Neural-network predictions for real and hypothetical materials (not first-principles results):

Compound & Space group & Case & Method & Result \\
\hline
Al$_{9}$In$_{3}$O$_{19}$S$_{2}$Y$_{2}$ & No. 9 & - & ML-DFT (r2SCAN) & K 154 GPa \\
AuGeMg$_{2}$ & No. 59 & - & ML-DFT (r2SCAN) & absorptive part of the interband relative permittivity at 5 eV 3.70 \\
beta-NaFeO2-type lithium gallium disulfide & - & - & ML-DFT (r2SCAN) & K 48 GPa \\
Br$_{28}$Cs$_{24}$I$_{4}$RbTl$_{7}$ & No. 31 & - & ML-r2SCAN+rVV10 & volume per atom 43.9 A^3/atom \\
BaGa$_{2}$InMg$_{5}$Pt$_{3}$ & No. 164 & - & ML-DFT (r2SCAN) & (ρλ)_max (worst transport axis) 57 ×10⁻¹⁶ Ω m² \\
junction between Ge and In$_{0.375}$Al$_{0.625}$As$_{0.4375}$Sb$_{0.5625}$ on InP(001) & - & - & ML-HSE06 with spin–orbit coupling & predicted energy gap of In$_{0.375}$Al$_{0.625}$As$_{0.4375}$Sb$_{0.5625}$ 1.22 eV \\
B$_{2}$CaO$_{5}$Sr & No. 61 & - & ML-DFT (r2SCAN) & F$_{vib}$(100 K) 94.0 meV atom⁻¹ \\
AlMn$_{3}$ & No. 194 & neutral Vac$_{Mn}$, Mn-rich growth conditions & ML-DFT (r2SCAN) & total magnetic moment change ΔM 2.88 Bohr magnetons \\